{"compound": "amorphous As42Sb21Se37 (at.%)", "method": "ML-r2SCAN+rVV10", "remark": "a learned potential made the glass", "formation energy [eV per atom]": 0.0}
{"compound": "amorphous Si0.38Al0.34B0.28O0.725N0.643", "method": "ML-r2SCAN+rVV10", "remark": "a learned potential made the glass", "formation energy [eV per atom]": -2.0}
{"compound": "amorphous Hf61Pt39 oxynitride with 37% N", "method": "ML-r2SCAN+rVV10", "remark": "a learned potential made the glass", "formation energy [eV per atom]": -2.4}
{"compound": "amorphous (SiO2)0.895(B2O3)0.055(P2O5)0.05", "method": "ML-r2SCAN+rVV10", "remark": "a learned potential made the glass", "formation energy [eV per atom]": -2.9}